# Estimates from a network trained on simulations for real and hypothetical materials (not calculations)

Q: What does ML-DFT (r2SCAN) give for YSeF (P4/nmm) (remark: without LO-TO splitting)?
A: The highest phonon wavenumber at q = 0 (without LO–TO splitting) is 343 cm-1.

Q: What does ML-r²SCAN+rVV10 give for the (010) facet of Cs2Nb4Al6Ge2C3 (Cmmm)?
A: The work function φ is 1.63 eV.

Q: What does ML-DFT-PBEsol give for Sr3Y2Sc12Si6 (P21/c)?
A: The estimated band gap is 0.00 eV.

Task: estimate the ML-HSE06 + SOC result for the In0.0625Al0.25Ga0.6875N/GaN heterojunction (substrate: Al0.5625Ga0.4375N(10−10)) (remark: this method failed a lab check).
Answer: conduction band offset E_c(GaN) − E_c(In0.0625Al0.25Ga0.6875N) -0.06 eV